Surrogate-model predictions

Q: What does estimated HSE06 give for the O vacancy next to an extra, interstitial Fe atom in theta-Al2O3 (C2/m)?
A: The pair binding energy (v_O(0) + Fe_i(0) → v_O–Fe_i(0)) is 0.9 eV.